- NaCl(100) contacted by TmMg(100), coincidence cell 2: ML-r2SCAN+rVV10 with HSE06 band edges (remark: this method failed a lab check; 4f levels left out) hole Schottky barrier 5.9 eV
- Ba2CaWO6(110) contacted by In(101): ML-r2SCAN+rVV10 with HSE06 band edges (remark: this method failed a lab check) hole Schottky barrier 3.7 eV
- MgO(100) contacted by TaP(001): ML-r2SCAN+rVV10 with HSE06 band edges (remark: this method failed a lab check) hole Schottky barrier 4.5 eV
- Fm-3m Cu(100) on Fm-3m LaN(100): ML-r2SCAN+rVV10 with HSE06 band edges (remark: this method failed a lab check) hole Schottky barrier 1.0 eV
- Fm-3m Rh(111) on R3m MoS2(0001), fit 2: ML-r2SCAN+rVV10 with HSE06 band edges (remark: this method failed a lab check) hole Schottky barrier 0.7 eV
- BaZrO3(110) contacted by PtTe(0001): ML-r2SCAN+rVV10 with HSE06 band edges (remark: this method failed a lab check) hole Schottky barrier 2.4 eV
- Gd3BiO3(20-1) contacted by Th(100): ML-r2SCAN+rVV10 with HSE06 band edges (remark: this method failed a lab check; 4f levels left out) hole Schottky barrier -0.1 eV
- R32 Ni3S2(21-31) on P-4m2 AlGaAs2(100) [zincblende (110)]: ML-r2SCAN+rVV10 with HSE06 band edges (remark: this method failed a lab check) hole Schottky barrier 0.7 eV
- YVO4(100) contacted by ThP(100): ML-r2SCAN+rVV10 with HSE06 band edges (remark: this method failed a lab check) hole Schottky barrier 4.1 eV
- SiO2(001) (P4_12_12) contacted by V2B3(010): ML-r2SCAN+rVV10 with HSE06 band edges (remark: this method failed a lab check) hole Schottky barrier 4.5 eV
- InGa3N4(010) [wurtzite (11-20)] contacted by MgAu(110): ML-r2SCAN+rVV10 with HSE06 band edges (remark: this method failed a lab check) hole Schottky barrier 1.7 eV
- Cmcm BaPd(111) on Pbca HfO2(010): ML-r2SCAN+rVV10 with HSE06 band edges (remark: this method failed a lab check) hole Schottky barrier 4.7 eV